# Approximate values from a learned model for known or invented materials

ML-r²SCAN+rVV10 with HSE06 band edges predicts that Sr2Nb2O7 (010) with a PtSb (10-10) overlayer (remark: this method failed a lab check) has a ΦBn of 0.9 eV.
ML-r²SCAN+rVV10 with HSE06 band edges gives Pm-3m HfIr3(110) on Pnma SrY2O4(101), fit 3 (remark: this method failed a lab check) a ΦBn of 1.9 eV.
ML-r²SCAN+rVV10 with HSE06 band edges predicts that Pbcn Mo2C(010) on Fm-3m Na2S(111) (remark: this method failed a lab check) has a ΦBn of 0.3 eV.
ML-r²SCAN+rVV10 with HSE06 band edges gives MgTe (10-10) with a Nb5Se4 (110) overlayer, coincidence cell 3 (remark: this method failed a lab check) a ΦBn of 1.5 eV.
ML-r²SCAN+rVV10 with HSE06 band edges predicts that B6P (01-12) with a TaN (10-10) (P-62m) overlayer (remark: this method failed a lab check) has a ΦBn of 1.4 eV.
ML-r²SCAN+rVV10 with HSE06 band edges predicts that Pmmn CuTe(001) on Fd-3m Si(100) (remark: this method failed a lab check) has a ΦBn of 0.5 eV.
ML-r²SCAN+rVV10 with HSE06 band edges predicts that ScTaO4 (010) with a LiTl (100) overlayer (remark: this method failed a lab check) has a ΦBn of 0.8 eV.
ML-r²SCAN+rVV10 with HSE06 band edges predicts that HfS2 (0001) with a Ti (0001) overlayer (remark: this method failed a lab check) has a ΦBn of 0.2 eV.
ML-r²SCAN+rVV10 with HSE06 band edges predicts that Pnma Pt2Ge3(100) on Fd-3m MgAl2O4(100) (remark: this method failed a lab check) has a ΦBn of 3.4 eV.
ML-r²SCAN+rVV10 with HSE06 band edges gives orthorhombic BiVO4 (010) with a Pt (111) overlayer (remark: this method failed a lab check) a ΦBn of 0.9 eV.
ML-r²SCAN+rVV10 with HSE06 band edges gives MgRh2O4 (100) with a rock-salt NbN (100) overlayer (remark: this method failed a lab check) a ΦBn of 1.7 eV.
ML-r²SCAN+rVV10 with HSE06 band edges gives IrP3 (110) with an Ir2Si (001) overlayer, coincidence cell 2 (remark: this method failed a lab check) a ΦBn of 1.0 eV.
ML-r²SCAN+rVV10 with HSE06 band edges predicts that Fm-3m ThSe(100) on R-3 In6WO12(0001) (remark: this method failed a lab check) has a ΦBn of -0.2 eV.
ML-r²SCAN+rVV10 with HSE06 band edges gives Sr2Si (001) with a CoGa3 (001) overlayer (remark: this method failed a lab check) a ΦBn of 0.5 eV.
ML-r²SCAN+rVV10 with HSE06 band edges predicts that P63/mcm Zr5Si3(10-10) on F-43m BN(110) (remark: this method failed a lab check) has a ΦBn of 2.9 eV.
ML-r²SCAN+rVV10 with HSE06 band edges predicts that InGa3N4 (010) [wurtzite (11-20)] with a DyH2 (111) overlayer (remark: this method failed a lab check; 4f levels left out) has a ΦBn of 0.1 eV.